Predictions of a model fitted to DFT for materials that may not exist (not calculations)

formula & space group & theory & hole mass [m_e] \\
\hline
In$_2$P$_2$O$_6$ & Pc, No. 7 & ML-r²SCAN+rVV10 & 1.0 \\
CoC$_4$O$_4$·6H$_2$O & P2$_1$/c, No. 14 & ML-r²SCAN+U & 11 \\